# Learned estimates of DFT results for possibly hypothetical materials (not calculations)

| formula | space group | case | functional | remark | result |
|---|---|---|---|---|---|
| Sr₁₄HfSc₂Zn₄ | P4/nmm, no. 129 | - | ML-r2SCAN meta-GGA | - | shear modulus 10.9 GPa |
| RbNdO₂ (0001) covered by Na₂Se (111) | - | - | ML-r²SCAN+rVV10 with HSE06 band edges | 4f levels left out | valence-band offset (Na₂Se minus RbNdO₂) -0.90 eV |
| PbNa₆F₁₂ (101̄1) | R3̄m, no. 166 | from the bulk band edges | ML-HSE06 hybrid DFT | - | ionization energy 9.43 eV |
| cadmium metastannate | R3̄, no. 148 | T/K = 300 | ML-r2SCAN meta-GGA | - | monoisotopic lattice thermal conductivity 8.4 W/m-K |
| Na₂GeOS₂ | Cmc2₁, no. 36 | - | ML-r2SCAN meta-GGA | - | predicted band-gap energy 3.16 eV |
| RhHfP | Pbca, no. 61 | - | ML-HSE06+D3 | - | predicted band-gap energy 0.00 eV |
| VAu2 on Ge(111) | - | - | ML-r²SCAN with HSE06 band edges | this method failed a lab check | Φ_Bn 0.65 eV |
| ZnPdGa₂Te₅ | P3m1, no. 156 | - | ML-r²SCAN+rVV10, quasi-harmonic to first order | - | direction-averaged linear expansion coefficient α_L(300 K) computed with the r2SCAN functional 9.6 ppm/°C |
| Sr2ZnSiS5 | P21/c | - | ML-r²SCAN+rVV10 | - | hole mass 2.10 m_0 |
| In0.5625Ga0.4375As0.3125P0.6875/Al0.4375Ga0.5625As0.75Sb0.25 on GaAs(001) | - | - | ML-HSE06+SOC | this method failed a lab check | valence-band offset (In₀.₅₆₂₅Ga₀.₄₃₇₅As₀.₃₁₂₅P₀.₆₈₇₅ minus Al₀.₄₃₇₅Ga₀.₅₆₂₅As₀.₇₅Sb₀.₂₅) -0.40 eV |
| P63/mmc WB2(0001) on I4/mmm NbPd3(112) | - | - | ML-r²SCAN+rVV10 | this method failed a lab check | work of separation W_sep 5.09 J m-2 |
| Zr2TaSe6 | C2/m | Se migration by the vacancy mechanism, path: the easiest | ML-r²SCAN+rVV10 on a learned potential's paths | - | migration energy barrier 1.29 eV |
| film of Hf₃AlN (001) on OsAl₂ (110) | - | - | ML-r²SCAN+rVV10 with HSE06 band edges | this method failed a lab check | Φ_Bn 0.72 eV |
| Ac5Ag2Te10Se | Pm | (001) surface | ML-r²SCAN+rVV10 | - | E_vac − E_F 4.97 eV |
| interface of La₀.₅Y₀.₅LuO₃ with CaHf₀.₂₅Ti₀.₇₅O₃, pseudomorphic on BaSnO₃(001) | - | - | an ML model of a dielectric-dependent hybrid+SOC | this method failed a lab check | valence-band offset (La₀.₅Y₀.₅LuO₃ minus CaHf₀.₂₅Ti₀.₇₅O₃) 0.32 eV |
| TiSnTe4 | Cmc21 | - | ML-HSE06 with spin-orbit coupling where it matters, over all directions | - | electron band mass 0.53 m_0 |
| CaZnHf₂N₄ | Cmcm, no. 63 | - | ML-r2SCAN meta-GGA | - | static dielectric constant ε_0 74 |
| CrIBr | Cm | temperature: 300 | ML-r²SCAN+rVV10 | - | mean κ_lat at room temperature with no phonon–isotope scattering (r2SCAN phonon BTE) 2.19 W/m-K |
| Fe₅Ga₂Ge | R3̄m, no. 166 | - | ML-DFT (PBEsol) | - | predicted band-gap energy 0.00 eV |
| AlSiCN | P3m1 | - | ML-r2SCAN meta-GGA | - | mean κ_lat at room temperature with no phonon–isotope scattering (r2SCAN phonon BTE) 312 W/m-K |
| glassy Ge₂₀As₃₉Te₄₁ | - | - | ML-r²SCAN+rVV10 | a learned potential made the glass | E_form 0.09 eV per atom |
| Hf9H22ClMoO6 | P-1 | - | ML-HSE06 hybrid DFT | - | predicted band-gap energy 0.05 eV |
| glassy 65SiO₂-27GeO₂-8ZrO₂ (mol%) | - | - | ML-r2SCAN meta-GGA | a learned potential made the glass | ε(0) 4.82 |
| trigonal La₂O₃ (0001) covered by NaF (100), fit 2 | - | - | ML-r²SCAN+rVV10 with HSE06 band edges | - | valence-band offset (NaF minus La₂O₃) -3.01 eV |